Estimated by a model fitted to DFT

Q: What does ML-r2SCAN+rVV10 give for the Yb (100)/ScAl3 (100) interface?
A: The W_sep is 2.05 J/m².

Q: What does ML-r2SCAN+rVV10 give for a film of Fe (110) on Mo2C (101) (ζ-Fe2N type) (remark: this method has passed no lab check, and failed one on pairs that react)?
A: The W_sep is 4.35 J/m².

Q: What does ML-r2SCAN+rVV10 give for the CoSn (20-21)/Cu (111) interface?
A: The W_sep is 2.57 J/m².

Task: estimate the ML-r2SCAN+rVV10 result for the SrTl (110)/NaErS2 (10-14) interface (remark: this method failed a lab check: work of separation).
Answer: W_sep 0.91 J/m²

Q: What does ML-r2SCAN+rVV10 give for the Ni2In3 (10-10)/Co2MnSi (111) interface?
A: The W_sep is 3.41 J/m².

Q: What does ML-r2SCAN+rVV10 give for the ZrSe2 (0001)/LuTaO4 (010) interface?
A: The W_sep is 0.31 J/m².

Task: estimate the ML-r2SCAN+rVV10 result for the HoMg (100)/Sr3Sn2O7 (100) interface (remark: this method failed a lab check: work of separation).
Answer: W_sep 1.72 J/m²

Q: What does ML-r2SCAN+rVV10 give for the cubic ZnS (100)/SrSnO3 (010) interface?
A: The W_sep is 1.09 J/m².

Task: estimate the ML-r2SCAN+rVV10 result for the Pt3Si (11-1)/ZnSnF6 (01-12) interface (remark: this method failed a lab check: work of separation).
Answer: W_sep 0.55 J/m²

Task: estimate the ML-r2SCAN+rVV10 result for the Na (110)/tetragonal HfO2 (100) interface (remark: this method failed a lab check: work of separation).
Answer: W_sep 0.72 J/m²

Q: What does ML-r2SCAN+rVV10 give for the ScGe (001)/NbAs (101) interface?
A: The W_sep is 2.31 J/m².

Task: estimate the ML-r2SCAN+rVV10 result for Cmc21 ZrGeTe4(010) on P-4m2 CdZnTe2(100) [zincblende (110)].
Answer: W_sep 0.16 J/m²

Task: estimate the ML-r2SCAN+rVV10 result for the Sr2Nb2O7 (010)/GaP (110) interface.
Answer: W_sep 0.93 J/m²

Q: What does ML-r2SCAN+rVV10 give for Au(111) on CaTiO3(001) (orthorhombic perovskite structure) (remark: this method failed a lab check: a work of adhesion's change between two substrates)?
A: The W_sep is 0.71 J/m².

Q: What does ML-r2SCAN+rVV10 give for I4/mcm Zr2Ni(101) on Pnma Cr3C2(001)?
A: The W_sep is 4.09 J/m².

Q: What does ML-r2SCAN+rVV10 give for the Ba2Nb5O9 (001)/PbF2 (111) interface (remark: this method failed a lab check: work of separation)?
A: The W_sep is 0.87 J/m².

Task: estimate the ML-r2SCAN+rVV10 result for the ThN (100)/AlTi4N3 (0001) interface.
Answer: W_sep 2.48 J/m²

Q: What does ML-r2SCAN+rVV10 give for the tetragonal PbTiO3 (100)/monoclinic Al2O3 (100) interface?
A: The W_sep is 2.05 J/m².

Q: What does ML-r2SCAN+rVV10 give for the Na2Se (110)/Te3SeO8 (001) interface?
A: The W_sep is 0.43 J/m².

Task: estimate the ML-r2SCAN+rVV10 result for the V3B4 (001)/Sr3Sn2O7 (100) interface (remark: this method failed a lab check: work of separation).
Answer: W_sep 1.55 J/m²

Task: estimate the ML-r2SCAN+rVV10 result for I41/amd HfSiO4(101) on Fm-3m Li3Sb(110).
Answer: W_sep 1.55 J/m²

Task: estimate the ML-r2SCAN+rVV10 result for the DyH2 (110)/TiGa3 (112) interface.
Answer: W_sep 1.83 J/m²

Task: estimate the ML-r2SCAN+rVV10 result for Pm-3n Nb3Pt(111) on Fm-3m TaC(100).
Answer: W_sep 3.38 J/m²

Task: estimate the ML-r2SCAN+rVV10 result for the In (110)/NbRh3 (100) interface.
Answer: W_sep 3.41 J/m²

Q: What does ML-r2SCAN+rVV10 give for the V (110)/cubic CdS (110) interface (remark: this method failed a lab check: work of separation)?
A: The W_sep is 2.65 J/m².

Q: What does ML-r2SCAN+rVV10 give for the Pd3P2S8 (0001)/rhombohedral InSe (0001) interface?
A: The W_sep is 0.13 J/m².

Q: What does ML-r2SCAN+rVV10 give for the PtAl (110)/rhombohedral GeTe (11-20) interface (remark: this method failed a lab check: work of separation)?
A: The W_sep is 1.67 J/m².

Q: What does ML-r2SCAN+rVV10 give for the Ag (111)/ScGe2 (021) interface?
A: The W_sep is 1.88 J/m².

Q: What does ML-r2SCAN+rVV10 give for Pm-3m MgPd(110) on I4/mcm CuAl2(110)?
A: The W_sep is 2.56 J/m².

Task: estimate the ML-r2SCAN+rVV10 result for the ScBO3 (10-11)/Ca2Ga2O5 (010) interface.
Answer: W_sep 1.21 J/m²

Q: What does ML-r2SCAN+rVV10 give for R-3m NaN3(01-12) on Cmme Pb2OClF(010)?
A: The W_sep is 0.27 J/m².

Q: What does ML-r2SCAN+rVV10 give for the Cu2SnTe3 (010)/WSi2 (001) interface?
A: The W_sep is 1.09 J/m².